| crystal | space group | functional | mean imaginary part of the interband dielectric function from 800 to 2500 nm |
|---|---|---|---|
| W2Co2Al | P4/mbm | ML-r2SCAN meta-GGA | 37.0 |
| TbPdC | P63mc | ML-r2SCAN meta-GGA | 18.7 |
| Ca2Ti2Nb2Zn17Au4 | P4/mmm | ML-r2SCAN meta-GGA | 41.5 |
| Ba4Pr3Cu | P4/mmm | ML-r2SCAN meta-GGA | 31.8 |